Surrogate-model predictions

{"compound": "θ-Al2O3", "system": "Zr on Al's site next to interstitial Mn", "method": "surrogate HSE06", "remark": "shallow levels aren't counted", "energy of the +4/+3 transition above the valence band top [eV]": 0.69}
{"compound": "β-Ga2O3", "space_group": "C2/m", "system": "Y on the Ga sublattice and the Ca-on-Ga substitution side by side", "method": "ML-HSE06", "remark": "shallow levels aren't counted", "ε(0/-1) − E_V [eV]": 0.85}
{"compound": "α-quartz SiO2", "system": "single K interstitial directly beside a single Sr atom replacing Si", "method": "ML-estimated HSE06", "remark": "shallow levels aren't counted", "0/-1 thermodynamic level (from VBM) [eV]": 2.44}
{"compound": "cubic BN", "system": "first-neighbour pair formed by a single Sr atom replacing B and Si at a site normally held by N", "method": "estimated HSE06", "remark": "shallow levels aren't counted", "(+2/+1) level measured from the valence band maximum [eV]": 2.04}
{"compound": "baddeleyite-type HfO2", "system": "boron at a hafnium site next to substitutional phosphorus on the hafnium sublattice", "method": "surrogate HSE06", "remark": "shallow levels aren't counted", "position of the -4/-5 level above the VBM [eV]": 5.67}
{"compound": "hexagonal La2O3", "space_group": "P-3m1", "system": "iron interstitial beside nitrogen on the oxygen site", "method": "ML-predicted HSE06", "remark": "shallow levels aren't counted", "thermodynamic charge transition level (+5/+4) from the valence band [eV]": 1.41}
{"compound": "diamond-cubic Ge", "system": "palladium at a germanium site beside phosphorus on the germanium site", "method": "ML-predicted HSE06", "remark": "shallow levels aren't counted", "+1/0 thermodynamic level (from VBM) [eV]": 0.2}
{"compound": "4H-SiC", "space_group": "P63mc", "system": "In substituting for C next to a Mn_i interstitial", "method": "surrogate HSE06", "remark": "shallow levels aren't counted", "ε(+1/0) referenced to the valence band edge [eV]": 1.79}
{"compound": "Hf0.5Zr0.5O2 in hafnia's polar orthorhombic form, with Hf and Zr in alternate (001) planes", "system": "one Co atom in an interstitial position next to an empty Zr lattice site", "method": "ML-estimated HSE06", "remark": "shallow levels aren't counted", "(-2/-3) level measured from the valence band maximum [eV]": 3.92}
{"compound": "zinc-blende GaAs", "space_group": "F-43m", "system": "Ti on the Ga site beside Cu at a Ga site", "method": "ML-HSE06", "remark": "shallow levels aren't counted", "-1/-2 charge-state transition energy above the VBM [eV]": 1.24}
{"compound": "β-Si3N4", "space_group": "P63/m", "system": "scandium at a silicon site paired with an oxygen atom at an interstitial site", "method": "ML-predicted HSE06", "remark": "shallow levels aren't counted", "location of ε(+1/0) above the valence band edge [eV]": 0.24}
{"compound": "wurtzite AlN", "system": "interstitial Fe atom and Fe occupying one Al site on neighbouring sites", "method": "surrogate HSE06", "remark": "shallow levels aren't counted", "ε(0/-1) referenced to the valence band edge [eV]": 4.13}
{"compound": "α-quartz GeO2", "system": "interstitial Cr beside La replacing a Ge atom", "method": "estimated HSE06", "remark": "shallow levels aren't counted", "transition level for +2/+1 relative to the VBM [eV]": 0.59}
{"compound": "diamond", "system": "K at a C site paired with a K_i interstitial", "method": "ML-HSE06", "remark": "shallow levels aren't counted", "transition level above valence band (+1/0) [eV]": 1.02}
{"compound": "baddeleyite (ZrO2)", "system": "Sr at a site normally held by Zr with C substituting for Zr as its nearest neighbour", "method": "ML-estimated HSE06", "remark": "shallow levels aren't counted", "location of ε(-2/-4) above the valence band edge [eV]": 4.64}
{"compound": "bixbyite In2O3", "system": "Ca on the In sublattice with Ga substituting for In as its nearest neighbour", "method": "ML-estimated HSE06", "remark": "shallow levels aren't counted", "0/-1 ionization level above the VBM [eV]": 0.9}